Rough figures, taken from calculations and perturbed at random

crystal; space group; case; functional; remark; result
alpha-tin monoxide; -; F–vacancy complex (F_O–V_O); approximate HSE; -; association energy (neutral pair from neutral constituents, energy released on pairing) -0.13 eV
monoclinic HfO2; P21/c; F on O's site next to interstitial N; approximate HSE; "F_O–N_i can rearrange into a lower defect; N_i can rearrange into a lower defect"; association energy (Fermi level at the host's own trapped hole's level, energy released on pairing) -0.35 eV
wurtzite gallium nitride; -; C–C complex (C_N–C_N); approximate HSE; -; association energy ((C_N-C_N)•• formed from C_N• + C_N•, energy released on pairing) 2.57 eV
Cu2O; Pn-3m; Zn on Cu's site next to a vacancy of O; approximate HSE; -; association energy ((Zn_Cu-V_O)• formed from Zn_Cu• + V_O×, energy released on pairing) 0.16 eV
diamond (carbon); -; Al–Ge complex (Al_C–Ge_C); approximate HSE; -; association energy ((Al_C-Ge_C)′ formed from Al_C′ + Ge_C×, energy released on pairing) -3.37 eV
diamond-cubic germanium; #227; P–H complex (P_Ge–Hᵢ); approximate HSE; -; association energy (Fermi energy at mid-gap, energy released on pairing) 0.39 eV
β-silicon nitride; -; B–Ti complex (B_Si–Ti_Si); approximate HSE; -; association energy ((B_Si-Ti_Si)′′ formed from B_Si′ + Ti_Si′, energy released on pairing) -0.19 eV
theta-aluminum oxide; #12; F–vacancy complex (F_O–V_Al); approximate HSE; -; association energy ((F_O-V_Al)× formed from F_O• + V_Al′, energy released on pairing) 0.93 eV
B1 magnesium oxide; -; F–F complex (F_O–F_O); approximate HSE; -; association energy (neutral pair from neutral constituents, energy released on pairing) 0.28 eV
α-quartz silica; #154; C–Mg complex (C_O–Mg_Si); approximate HSE; the host may rearrange around Mg_Si(0); association energy ((C_O-Mg_Si)× formed from C_O× + Mg_Si×, energy released on pairing) 4.75 eV
beta-Ga2O3; C2/m; Sn on Ga's site next to interstitial O; approximate HSE; -; association energy (neutral pair from neutral constituents, energy released on pairing) 1.5 eV
monoclinic zirconium dioxide; -; N–N complex (N_O–N_O); approximate HSE; -; association energy ((N_O-N_O)••• formed from N_O• + N_O••, energy released on pairing) 3.59 eV
rutile titanium dioxide; -; F–F complex (F_O–F_O); approximate HSE; sensitive to the host's soft mode; association energy (Fermi level at the host's own trapped hole's level, energy released on pairing) 0.1 eV
Si2N2O; Cmc21; B on Si's site next to interstitial H; approximate HSE; -; association energy ((B_Si-Hᵢ)• formed from B_Si× + Hᵢ•, energy released on pairing) 0.68 eV
rhombohedral perovskite LAO; -; Ca–Mg complex (Ca_La–Mg_Al); approximate HSE; -; association energy ((Ca_La-Mg_Al)′′ formed from Ca_La′ + Mg_Al′, energy released on pairing) 0.13 eV
4H-silicon carbide; #186; P–Sc complex (P_Si–Sc_Si); approximate HSE; -; association energy ((P_Si-Sc_Si)• formed from P_Si• + Sc_Si×, energy released on pairing) 0.84 eV
c-indium(III) oxide; -; Si–vacancy complex (Si_In–V_O); approximate HSE; -; association energy (Fermi energy at the conduction band edge, energy released on pairing) 0.77 eV
zircon (ZrSiO₄); -; N–P complex (N_O–P_Si); approximate HSE; -; association energy ((N_O-P_Si)• formed from N_O× + P_Si•, energy released on pairing) 0.15 eV
tetragonal SrTiO3; I4/mcm; Nb on Ti's site next to interstitial H; approximate HSE; "sensitive to the host's soft mode; the perfect host can distort, which the reference lacks"; association energy (Fermi energy at mid-gap, energy released on pairing) 0.09 eV
ZB gallium arsenide; -; O–Si complex (O_As–Si_Ga); approximate HSE; -; association energy (neutral pair from neutral constituents, energy released on pairing) 1.52 eV
B3 aluminum arsenide; -; Be–Be complex (Be_Al–Be_Al); approximate HSE; -; association energy ((Be_Al-Be_Al)× formed from Be_Al′ + Be_Al′ + 2 h⁺, energy released on pairing) -0.04 eV
zinc-blende SiGe; -; Sn–vacancy complex (Sn_Ge–V_Ge), chemically ordered alloy; approximate HSE; "Sn_Ge–v_Ge(-1) can rearrange into a lower defect; Sn_Ge(0) can rearrange into a lower defect; v_Ge(-1) can rearrange into a lower defect"; association energy ((Sn_Ge-V_Ge)′ formed from Sn_Ge× + V_Ge′, energy released on pairing) 0.56 eV
diamond cubic Si; Fd-3m; Zn on Si's site next to interstitial O; approximate HSE; -; association energy (neutral pair from neutral constituents, energy released on pairing) 0.71 eV
2H-tungsten disulfide; -; N–Nb complex (N_S–Nb_W); approximate HSE; -; association energy ((N_S-Nb_W)× formed from N_S× + Nb_W′ + h⁺, energy released on pairing) 0.46 eV